compound; symmetry; system; functional; remark; result
bixbyite lutetium oxide; -; barium incorporated on the lutetium sublattice (BaLu), in the growth that favours it most; ML-r²SCAN with HSE06 band edges; further charges may be stable; formation energy with Fermi level in mid gap 1.22 eV
amorphous As92Mg8 oxide; -; -; an ML model of a learned potential; -; density 3.49 g/cm³
CsFeMo₂O₈; Pccm; (010) facet; ML-r2SCAN; -; ionization energy 6.37 eV
amorphous Ti62Sc35Y3 oxide; -; -; ML-r²SCAN+rVV10; a learned potential made the glass; Young's modulus 129 GPa
IMnNi₂O₁₀Tl; P6̄c2; -; ML-r²SCANh; -; electronic permittivity 6.01
rutile iridium oxide (110) covered by cubic SrTl(110); -; -; ML-r²SCAN+rVV10; this method failed a lab check; work of separation 2.96 J/m²
WMoN4H4; P-6m2; N vacancy; ML-r²SCAN with HSE06 band edges; further charges may be stable; transition level above valence band (0/-1) 1.43 eV
Be10Si3Ge2O20; P1; neutral Si vacancy, Si-rich; ML-r2SCAN; -; defect formation energy 14.25 eV
BaPrZnNbO6; P1; -; ML-HSE06; 4f levels left out; estimated band gap 4.86 eV
Al–Si–Hf–O glass (22.2 at.% Al, 11.5 at.% Si, 3.3 at.% Hf and 63 at.% O); -; -; ML-r²SCAN+rVV10; a learned potential made the glass; density 3.51 g/cm³
PdCoO₂ in contact with silicon(111), with segregated Zn; -; -; ML-r²SCAN with HSE06 band edges; this method failed a lab check; electron barrier 0.27 eV
ZnCdSe (37.5% Zn)/GaAs₀.₈₁₂₅P₀.₀₆₂₅Sb₀.₁₂₅ heterojunction on GaSb(001); -; -; ML-HSE06 + SOC; this method failed a lab check; electron barrier from the first layer into the second -0.17 eV
Bi₃La₂O₁₂Tl₃; P321; -; ML-r2SCAN; -; mean linear thermal expansion at 300 K 7.7 ppm/K
amorphous CaO on InGaAs2; -; -; ML-r²SCAN with hybrid band edges; "a learned potential made the glass; this method failed a lab check"; electron barrier 2.14 eV
PrSrPO; R-3m; -; ML-r2SCAN; without LO-TO splitting; top optical phonon 398 cm-1
BaSr3Hg2O6; P3m1; -; ML-r2SCAN; -; energy of formation -2.18 eV/atom
Mg₄Pd₂Sc₅; Pbam; -; ML-r2SCAN; -; estimated band gap 0.00 eV
non-crystalline FeTaSiB (atomic ratio Fe:Ta:Si:B = 52:14:24:10); -; -; ML-r2SCAN; a learned potential made the glass; formation energy -0.09 eV/atom
Bi₂Ca₂O₇; Imma; Biᵢ migration, ion charge: 2, path: the easiest; ML-r²SCAN on a learned potential's paths; -; migration barrier 0.81 eV
Ga₃InP₄; P4̄3m; -; ML-r2SCAN; -; mean electron mass 0.203 m_e
cubic indium phosphide (100) grown on orthorhombic PdP₂O₆(010); -; -; ML-r²SCAN+rVV10 with HSE06 band edges; -; valence offset (film less substrate) 1.41 eV
V6Mo5Rh; Immm; (001) surface; ML-r2SCAN; -; work function 4.62 eV
Ca₂MnO₆Zr; P2₁/c; -; ML-r²SCAN+U; -; bulk modulus 181 GPa
MnO₆W₂; Pnnm; (100) facet; ML-r2SCAN; -; surface energy 1.07 J/m2
mullite-type Bi₂Al₄O₉(010) grown on cubic indium phosphide (110); -; -; ML-r²SCAN+rVV10 with HSE06 band edges; -; valence offset (film less substrate) -1.92 eV
copper(001) in contact with wolframite-structured zinc tungstate (010); -; -; ML-r²SCAN+rVV10 with HSE06 band edges; -; electron barrier 0.53 eV
Pd6ScGa; P4/mmm; (110) surface; ML-PBEsol; -; surface energy 1.78 J/m2
B₁₂Ba₈Ga₁₀O₄₁; P1̄; -; ML-r2SCAN; without LO-TO splitting; top optical phonon 1435 cm-1
In₀.₅Ga₀.₅As₀.₅P₀.₅/InAlAs (31.25% In) heterojunction on GaP(001); -; -; ML-HSE06 + SOC; this method failed a lab check; electron barrier from the first layer into the second -0.12 eV
Au₂Ca₃Mg₆Sc₄Zn₃; Imm2; -; ML-r2SCAN; -; shear modulus 23.6 GPa
cobalt aluminide (110) in contact with TiO2-ended cubic perovskite-structured strontium titanate (001); -; -; ML-r²SCAN+rVV10 with HSE06 band edges; -; electron barrier 0.25 eV
Cl₈K₂Mn₃; C2/m; -; ML-r²SCAN+U; without LO-TO splitting; top optical phonon 255 cm-1